Estimated by a model fitted to DFT

Task: estimate the ML-r2SCAN+rVV10 result for a film of P6_3/mmc TaS2(0001) on Cmcm TaB(111).
Answer: work of interfacial separation 1.87 J m⁻²

Task: estimate the ML-r2SCAN+rVV10 result for a film of Fd-3m HfMo2(110) on P6_3/mmc Mo2GaC(0001).
Answer: work of interfacial separation 5.13 J m⁻²

Task: estimate the ML-r2SCAN+rVV10 result for a film of P6_3/mmc Ru(10-10) on I4/mmm Dy2O2Te(101) (remark: this method failed a lab check: work of separation).
Answer: work of interfacial separation 1.81 J m⁻²

Task: estimate the ML-r2SCAN+rVV10 result for a film of P6_3/mmc Mg(10-10) on P6/mmm SrPd5(0001).
Answer: work of interfacial separation 3.87 J m⁻²

Q: What does ML-r2SCAN+rVV10 give for a film of I4/mcm Nb5Si3(100) on P6_3/mmc Ho(10-10)?
A: The work of interfacial separation is 3.34 J m⁻².

Task: estimate the ML-r2SCAN+rVV10 result for a film of F-43m Li2AgSb(110) on P-4m2 Ga2AsP(100) [zincblende (110)].
Answer: work of interfacial separation 0.86 J m⁻²

Q: What does ML-r2SCAN+rVV10 give for a film of Cmcm HfGe2(010) on Pm-3n V3Si(100)?
A: The work of interfacial separation is 3.35 J m⁻².

Task: estimate the ML-r2SCAN+rVV10 result for Pm-3m ZrRh3(111) on Pnma Ca2Sn(001) (remark: this method failed a lab check: work of separation).
Answer: work of interfacial separation 2.38 J m⁻²

Task: estimate the ML-r2SCAN+rVV10 result for a film of Pm-3m ErMg(111) on Fd-3m YRh2(111).
Answer: work of interfacial separation 3.76 J m⁻²

Task: estimate the ML-r2SCAN+rVV10 result for TiN(001) on Al-ended LiAlO2(101) (γ-LiAlO2 structure) (remark: this method failed a lab check: a work of adhesion's change between two substrates).
Answer: work of separation (WoS) 1.24 J m⁻²

Task: estimate the ML-r2SCAN+rVV10 result for I4/mmm In(001) on P-6m2 WN(10-10).
Answer: work of interfacial separation 0.91 J m⁻²

Task: estimate the ML-r2SCAN+rVV10 result for a film of R-3c Al2O3(01-12) on Pna2_1 BeSiN2(010).
Answer: work of interfacial separation 3.52 J m⁻²